Every entry in this file is a machine-learned estimate of what the listed functional would return, not a calculated or measured result. Some random noise has been added.

The pair binding energy (positive means attraction) for neutral defects that surrogate HSE06 assigns to the Y–Ni complex (Y(Si)–Ni(Si)) in silicon-I is about 2.09 eV.
Q: What is the surrogate HSE06 binding energy (positive if they attract) (between neutral defects) for a N-for-Ge substitution adjacent to Fe at an interstitial site (N_Ge–Feᵢ) in zinc-blende SiGe (alloy in an ordered configuration)? A: 2.2 eV.
The pair binding energy for neutral defects (energy released on pairing) obtained with surrogate HSE06 for a substitutional O dopant neighboring a substitutional O dopant in germanium (Ge) is 1.5 eV.
What does surrogate HSE06 give for the interstitial detachment energy (cost of moving the added interstitial far from the cluster, all species neutral) of the defect in α-germanium made by adding an interstitial boron atom to a vacancy with one N on neighbouring lattice sites? about 4.44 eV.
Result for the S_i-Li_i complex in Si, surrogate HSE06 level, association energy (energy cost of separating the pair) for neutral pair from neutral constituents: about 0.8 eV.
Evaluating the binding energy (positive if they attract) (between neutral defects) for Mg on Si's site next to interstitial F in zinc-blende SiGe (F-43m, an ordered alloy) with surrogate HSE06 gives 1.6 eV.
Q: What is the surrogate HSE06 pairing energy for neutral pair from neutral constituents (> 0 is attractive) for Na on Ge's site next to interstitial S in zinc-blende SiGe (F-43m, an ordered alloy)? A: about 3.05 eV.
For the complex formed when an extra hafnium atom between lattice sites joins a vacant site bordered by three Mg in substitutional positions in diamond cubic silicon (remark: all defects neutral), surrogate HSE06 gives the incremental interstitial binding energy as about 1.70 eV.
The predicted binding energy (positive if they attract) (between neutral defects) for a complex of the vanadium interstitial and the cobalt interstitial in Si, using surrogate HSE06, is 1.23 eV.
In this work, the Eb (positive = bound) for neutral defects for Be on Ge's site next to vanadium on Ge's site in diamond-cubic Ge (Fd-3m) at the surrogate HSE06 level is about 1.0 eV.
For the bromine-platinum pair ($\mathrm{Br_{Ge}}$–$\mathrm{Pt_{i}}$) in zinc-blende SiGe (ordered alloy structure), the E$_{bind}$ for neutral defects (isolated defects minus complex) at the surrogate HSE06 level of theory is about 2.5 eV.
The table lists the surrogate HSE06 vacancy-dopant cluster binding energy (amount by which the neutral cluster lies below all its isolated neutral parts) for a cluster of two Sb and two Zn substituted next to a vacancy in Si as about 7.4 eV.
Within surrogate HSE06, the binding energy Eb (neutral defects, positive means attraction) for a fluorine interstitial defect neighboring a sodium interstitial defect in zinc-blende Si0.5Ge0.5 (ordered alloy structure) comes to 1.0 eV.
The table lists the surrogate HSE06 incremental binding energy (separate cluster and interstitial minus the combined complex, all neutral) for a single molybdenum interstitial trapped by a vacant site bordered by four B in substitutional positions in Ge as 4.1 eV.
Question: For a vacant site bordered by one C and three Ga in substitutional positions in Si, what is the total neutral-cluster binding energy in surrogate HSE06? Answer: about 4.30 eV.
Modelling N at an interstitial site next to substitutional Te (N_i–Te_Ge) in diamond-cubic germanium (Fd-3m) with surrogate HSE06, one finds that the binding energy of the complex (neutral defects, positive if bound) is 1.1 eV.
The surrogate HSE06 data give the binding energy of the complex for neutral pair from neutral constituents (> 0 is attractive) for the Nb–Pt complex (Nb_Si–Ptᵢ) in zinc-blende Si₀.₅Ge₀.₅ (alloy with ordered site occupancy) as 2.5 eV.
In the surrogate HSE06 description of a single PTe3V defect in diamond-cubic germanium, the total complex binding energy (summed formation energies of the neutral constituents minus that of the neutral cluster) is 8.50 eV.
